Approximate values from a learned model for possibly hypothetical materials:

Calculations on SrSi2Sn2F14 (space group P-1) with ML-HSE yield an estimated E_g of 6.0 eV.
With ML-HSE, we obtain for Pu3Np3Sc2Tl6S15 (space group P2/m) an estimated E_g of 1.8 eV.